Actually the ML-estimated melting temperature T_m of TaH5 is 697 K.
Input parameters for EuHgAlSe4: ML-estimated melting temperature = 1265 K